Machine-learning estimates, not calculations

formula; system; functional; remark; (+5/+3) level measured from the valence band maximum [eV]
beta-Ga2O3; Te on O's site next to interstitial H; estimated HSE06; shallow levels aren't counted; 0.63